Surrogate-model predictions

estimated HSE06 hybrid DFT gives a complex of interstitial fluorine and tungsten incorporated on the zirconium sublattice in monoclinic ZrO₂ (remark: shallow levels aren't counted) a transition level above valence band (0/-1) of 3.81 eV.

ML-predicted HSE06 hybrid DFT gives a complex of interstitial iron and tantalum incorporated on the titanium sublattice in rutile TiO₂ (No. 136) (remark: shallow levels aren't counted) a transition level above valence band (+1/0) of 3.21 eV.

estimated HSE06 hybrid DFT predicts that a complex of interstitial hydrogen and hafnium incorporated on the zinc sublattice in ZnGaInO₄ (No. 10) (compositionally ordered alloy) (remark: shallow levels aren't counted) has a transition level above valence band (+3/+1) of 2.93 eV.

ML-estimated HSE06 hybrid DFT predicts that I on Si's site next to P on Si's site in 4H-SiC (P63mc) (remark: shallow levels aren't counted) has a transition level above valence band (+4/+3) of 0.49 eV.

ML-estimated HSE06 hybrid DFT predicts that a complex of interstitial copper and a substitutional tellurium dopant in diamond-cubic Ge (remark: shallow levels aren't counted) has a transition level above valence band (+3/+1) of 0.46 eV.

ML-HSE06 hybrid DFT predicts that In on Hf's site next to Nb on Hf's site in monoclinic HfO2 (P21/c) (remark: shallow levels aren't counted) has a transition level above valence band (+1/0) of 0.35 eV.

surrogate HSE06 hybrid DFT gives Al on Y's site next to Ga on Y's site in cubic Y2O3 (Ia-3) (remark: shallow levels aren't counted) a transition level above valence band (0/-2) of 5 eV.

ML-HSE06 hybrid DFT gives Re on Ga's site next to Te on As's site in CuAu-I ordered InGaAs2 (P-4m2) (an ordered alloy) (remark: shallow levels aren't counted) a transition level above valence band (+2/+1) of 0.01 eV.

ML-predicted HSE06 hybrid DFT gives a complex of interstitial carbon and scandium incorporated on the aluminum sublattice in theta-Al₂O₃ (remark: shallow levels aren't counted) a transition level above valence band (-1/-2) of 5.1 eV.

estimated HSE06 hybrid DFT gives a complex of tungsten incorporated on the tin sublattice and antimony incorporated on the tin sublattice in rutile SnO₂ (remark: shallow levels aren't counted) a transition level above valence band (+2/+1) of 2.38 eV.

ML-predicted HSE06 hybrid DFT gives a complex of interstitial oxygen and cadmium incorporated on the silicon sublattice in quartz (SiO₂) (No. 154) (remark: shallow levels aren't counted) a transition level above valence band (-2/-4) of 5.58 eV.

ML-estimated HSE06 hybrid DFT predicts that a complex of strontium incorporated on the aluminum sublattice and oxygen incorporated on the nitrogen sublattice in wurtzite AlN (remark: shallow levels aren't counted) has a transition level above valence band (+1/0) of 0.68 eV.

ML-estimated HSE06 hybrid DFT gives a complex of interstitial lithium and interstitial potassium in ordered Hf₀.₅Zr₀.₅O₂ (No. 7) (compositionally ordered alloy) (remark: shallow levels aren't counted) a transition level above valence band (+2/0) of 4.98 eV.

surrogate HSE06 hybrid DFT predicts that a complex of selenium incorporated on the fluorine sublattice and bromine incorporated on the fluorine sublattice in CaF₂ (No. 225) (remark: shallow levels aren't counted) has a transition level above valence band (+2/+1) of 2.31 eV.

estimated HSE06 hybrid DFT gives a complex of interstitial vanadium and tin incorporated on the boron sublattice in h-BN (remark: shallow levels aren't counted) a transition level above valence band (+3/+2) of 1.1 eV.

ML-estimated HSE06 hybrid DFT gives a complex of selenium incorporated on the oxygen sublattice and lithium incorporated on the strontium sublattice in tetragonal TiSrO₃ (remark: shallow levels aren't counted) a transition level above valence band (+6/+5) of 0.26 eV.

estimated HSE06 hybrid DFT predicts that a complex of tin incorporated on the zinc sublattice and gallium incorporated on the zinc sublattice in wurtzite ZnO (remark: shallow levels aren't counted) has a transition level above valence band (+2/+1) of 2.09 eV.

ML-HSE06 hybrid DFT gives B on Mg's site next to interstitial Mg in MgO (Fm-3m) (remark: shallow levels aren't counted) a transition level above valence band (+3/+2) of 4.15 eV.

estimated HSE06 hybrid DFT predicts that B on Ge's site next to interstitial vanadium (V, which isn't a vacancy) in rutile GeO2 (P42/mnm) (remark: shallow levels aren't counted) has a transition level above valence band (+2/+1) of 2.56 eV.

ML-estimated HSE06 hybrid DFT predicts that a complex of interstitial manganese and scandium incorporated on the indium sublattice in c-In₂O₃ (remark: shallow levels aren't counted) has a transition level above valence band (+2/+1) of 2 eV.

ML-predicted HSE06 hybrid DFT predicts that a complex of interstitial fluorine and hafnium incorporated on the molybdenum sublattice in 2H-MoS₂ (remark: shallow levels aren't counted) has a transition level above valence band (-1/-2) of 0.67 eV.

ML-estimated HSE06 hybrid DFT gives a complex of tin incorporated on the gallium sublattice and antimony incorporated on the gallium sublattice in zinc-blende GaAs (remark: shallow levels aren't counted) a transition level above valence band (+2/+1) of 1.28 eV.

ML-predicted HSE06 hybrid DFT gives a complex of phosphorus incorporated on the tungsten sublattice and sodium incorporated on the tungsten sublattice in 2H-WSe₂ (remark: shallow levels aren't counted) a transition level above valence band (0/-1) of 0.47 eV.

ML-estimated HSE06 hybrid DFT gives a vacancy of La next to interstitial Cl in hexagonal La2O3 (P-3m1) (remark: shallow levels aren't counted) a transition level above valence band (-3/-4) of 3.39 eV.

ML-HSE06 hybrid DFT predicts that a complex of interstitial beryllium and chlorine incorporated on the oxygen sublattice in ceria (CeO₂) (remark: shallow levels aren't counted) has a transition level above valence band (+3/+1) of 2.98 eV.

ML-predicted HSE06 hybrid DFT predicts that Cu on In's site next to P on In's site in zinc-blende InP (F-43m) (remark: shallow levels aren't counted) has a transition level above valence band (+1/0) of 0.13 eV.

ML-predicted HSE06 hybrid DFT gives a complex of tungsten incorporated on the silicon sublattice and titanium incorporated on the hafnium sublattice in HfSiO₄ (No. 141) (remark: shallow levels aren't counted) a transition level above valence band (0/-1) of 4.61 eV.

estimated HSE06 hybrid DFT gives a complex of interstitial lithium and a silicon-on-nitrogen antisite in β-Si₃N₄ (remark: shallow levels aren't counted) a transition level above valence band (0/-2) of 5.01 eV.

ML-predicted HSE06 hybrid DFT gives a complex of interstitial chlorine and a carbon vacancy in C (No. 227) (remark: shallow levels aren't counted) a transition level above valence band (0/-1) of 2.89 eV.

ML-predicted HSE06 hybrid DFT gives a complex of interstitial chlorine and interstitial carbon in diamond cubic Si (remark: shallow levels aren't counted) a transition level above valence band (+1/0) of 0.46 eV.

ML-estimated HSE06 hybrid DFT gives a complex of phosphorus incorporated on the oxygen sublattice and aluminum incorporated on the gallium sublattice in beta-Ga₂O₃ (remark: shallow levels aren't counted) a transition level above valence band (+1/-1) of 2.65 eV.

ML-estimated HSE06 hybrid DFT gives a complex of a tellurium-site vacancy and zirconium incorporated on the zinc sublattice in zinc-blende ZnTe (remark: shallow levels aren't counted) a transition level above valence band (+4/+2) of 0.16 eV.